Calculated results with some random noise added

{"formula": "monoclinic HfO2", "case": "substitutional calcium on the hafnium sublattice paired with scandium at a hafnium site", "xc": "approximate HSE06", "remark": "the host may rearrange around Ca_Hf–Sc_Hf(-1)", "ε(-1/-3) above the valence band maximum [eV]": 1.59}
{"formula": "α-Al2O3", "case": "Ca on Al's site next to a vacancy of O", "xc": "approximate HSE06", "+2/+1 ionization level above the VBM [eV]": -0.17}
{"formula": "monoclinic ZrO2", "case": "Sr on Zr's site next to Ta on Zr's site", "xc": "approximate HSE06", "-1/-2 charge-state transition energy above the VBM [eV]": 4.54}
{"formula": "monoclinic Ga2O3", "case": "F on O's site next to Sn on Ga's site", "xc": "approximate HSE06", "ε(+2/0) referenced to the valence band edge [eV]": 3.77}